ML estimates for possibly hypothetical materials:

At the ML-DFT (r2SCAN) level, NbNiRhPt (I-4m2) shows an interband contribution to ε_2 at 0.75 eV of 41.6. According to ML-DFT (r2SCAN), Sc2NiAg3 (P4mm) has a theoretical density of 7.54 g/cc. At the ML-DFT (r2SCAN) level, Nb3AlFe6Ag3Ge4 (P-62m) shows a net spin moment of 0.000 μ_B/atom. At the ML-r²SCAN+U and HSE06 level, BaV2O(PO4)2 (Pnma) shows a ν of the strongest IR band of 996 1/cm. At the ML-r²SCAN+rVV10 level, GaHfBO5 (P2_1/c) shows a mean atomic volume of 10.04 Å3/atom. At the ML-DFT (r2SCAN) level, Sr3HfPtO6 (Pm) shows a Δn of 0.164. According to ML-r²SCAN+rVV10, non-crystalline Si23P6.2Al3.6O67.1 (remark: a learned potential made the glass) has a bond length averaged over all bonds of 1.613 Å. According to ML-hybrid DFT (HSE06), Sr7SnMn16F48 (P3) has a J_s of 0.334 T.